These calculated values have been blurred a little, so none is exact.

The approximate r²SCAN number for the grain boundary segregation energy per defect of a Σ5(310) grain boundary in Mo with O at interstitial site 1, C at interstitial site 3 and substitutional C at the tight site is -1.77 eV.
Going by approximate HSE, the pairing energy for neutral pair from neutral constituents (energy cost of separating the pair) for Mg on Si's site next to interstitial H in 4H-SiC (P63mc) should be 4.03 eV.
As for migration of the Mg(Al)–V(Al) pair in wurtzite aluminum nitride (q=-4) (remark: The guest and the vacancy have formal charges of one sign, so they may repel, and be kept together only by the definition), the energy at the top of the highest solute-atom jump with approximate r²SCAN comes out at about 1.22 eV.
We consider B on Al's site next to C on N's site in wurtzite AlN (P63mc), for which the approximate HSE pairing energy for neutral pair from neutral constituents (energy cost of separating the pair) is about 0.6 eV.
